Q: What does ML-r2SCAN+rVV10 give for melt-quenched amorphous Hf0.43Si0.37Al0.2Ox (remark: a learned potential made the glass)?
A: The mass density (ρ) is 5.5 g cm⁻³.